Calculated results with some random noise added

Formula & Symmetry & Case & Functional & Remark & Result \\
\hline
Si-I & - & hydrogen–palladium complex (H$_\text{i}$–Pd$_\text{Si}$) & approximate HSE06 & - & (0/1+) CTL above the VBM 0.56 eV \\
β-Ga$_{2}$O$_{3}$ & C2/m & hydrogen–carbon complex (H$_\text{i}$–C$_\text{O}$) & approximate HSE06 & C_O–H_i(+5) may not be converged; the host may rearrange around C_O–H_i(+5) & (3+/5+) CTL above the VBM 1.45 eV \\
zinc-blende AlAs & F$\bar{4}$3m & hydrogen–silicon complex (H$_\text{i}$–Si$_\text{Al}$) & approximate HSE06 & - & (0/2+) CTL above the VBM 0.74 eV \\
ordered Hf$_{0.5}$Zr$_{0.5}$O$_{2}$ & Pc & silicon–aluminum complex (Si$_\text{Hf}$–Al$_\text{Hf}$), long-range-ordered alloy & approximate HSE06 & the host may rearrange around Al_Hf–Si_Hf(+1) & (0/1+) CTL above the VBM 0.51 eV \\
wurtzite GaN & - & carbon atom occupying a gallium lattice site & approximate HSE06 & - & (1+/2+) CTL above the VBM -0.07 eV \\
alpha-quartz GeO$_{2}$ & P3$_{1}$21 & hydrogen–aluminum complex (H$_\text{i}$–Al$_\text{Ge}$) & approximate HSE06 & the host may rearrange around Al_Ge–H_i(-2); at or just beyond a band edge in HSE06 & (2-/0) CTL above the VBM 5.32 eV \\
rutile SnO$_{2}$ & P4$_{2}$/mnm & vacancy–zinc complex (v$_\text{O}$–Zn$_\text{Sn}$) & approximate HSE06 & - & (1+/2+) CTL above the VBM 0.37 eV \\
anatase TiO$_{2}$ & I4$_{1}$/amd & yttrium atom occupying a titanium lattice site & approximate HSE06 & - & (1-/0) CTL above the VBM 0.98 eV \\
monoclinic HfO$_{2}$ & - & hydrogen–sulfur complex (H$_\text{i}$–S$_\text{O}$) & approximate HSE06 & a level of S_O–H_i may be missing & (1-/1+) CTL above the VBM 4.08 eV \\
monoclinic ZrO$_{2}$ & P2$_{1}$/c & vacancy–nitrogen complex (v$_\text{O}$–N$_\text{O}$) & approximate HSE06 & - & (1-/0) CTL above the VBM 4.38 eV \\
2H-WS$_{2}$ & P6$_{3}$/mmc & molybdenum–carbon complex (Mo$_\text{W}$–C$_\text{S}$) & approximate HSE06 & - & (2-/1-) CTL above the VBM 1.4 eV \\
cubic Y$_{2}$O$_{3}$ & Ia$\bar{3}$ & vacancy–nitrogen complex (v$_\text{O}$–N$_\text{O}$) & approximate HSE06 & - & (1+/2+) CTL above the VBM 2.11 eV \\
alpha-quartz SiO$_{2}$ & - & aluminum atom occupying a silicon lattice site & approximate HSE06 & - & (1-/0) CTL above the VBM 1.69 eV \\
2H-AlN & - & nitrogen–oxygen complex (N$_\text{i}$–O$_\text{N}$) & approximate HSE06 & O_N–N_i(+3) is lower with its parts further apart; the host may rearrange around O_N–N_i(+3); O_N–N_i(+2) is lower with its parts further apart; the host may rearrange around O_N–N_i(+2) & (2+/3+) CTL above the VBM 0.1 eV \\
C & Fd-3m & N on C's site next to O on C's site & approximate HSE06 & - & (0/1+) CTL above the VBM 2.91 eV \\
Si2N2O & Cmc21 & O on N's site next to a vacancy of Si & approximate HSE06 & O_N–v_Si(-3) may not be converged; O_N–v_Si can rearrange into a lower defect & (3-/2-) CTL above the VBM 3.54 eV \\
θ-Al2O3 & C2/m & Mg on Al's site next to Mg on Al's site & approximate HSE06 & - & (0/1+) CTL above the VBM 1.21 eV \\
fluorite CaF$_{2}$ & - & oxygen atom occupying a fluorine lattice site & approximate HSE06 & the host may rearrange around O_F(+1) & (0/1+) CTL above the VBM 2.53 eV \\
α-SnO & P4/nmm & Y on Sn's site next to Y on Sn's site & approximate HSE06 & - & (0/2+) CTL above the VBM 0 eV \\
c-In$_{2}$O$_{3}$ & - & molybdenum–aluminum complex (Mo$_\text{In}$–Al$_\text{In}$) & approximate HSE06 & - & (1+/2+) CTL above the VBM 2.35 eV \\
β-Si3N4 & P63/m & Ge on Si's site next to a vacancy of Si & approximate HSE06 & Ge_Si–v_Si(-4) may not be converged; Ge_Si–v_Si can rearrange into a lower defect & (4-/2-) CTL above the VBM 2.76 eV \\
MgO & Fm$\bar{3}$m & vacancy–vacancy complex (v$_\text{O}$–v$_\text{Mg}$) & approximate HSE06 & - & (2-/1-) CTL above the VBM 5.2 eV \\
h-BN & P6$_{3}$/mmc & silicon–beryllium complex (Si$_\text{B}$–Be$_\text{B}$) & approximate HSE06 & - & (0/1+) CTL above the VBM -0.14 eV \\
diamond-cubic Ge & - & phosphorus–phosphorus complex (P$_\text{Ge}$–P$_\text{Ge}$) & approximate HSE06 & - & (1+/2+) CTL above the VBM 0.46 eV \\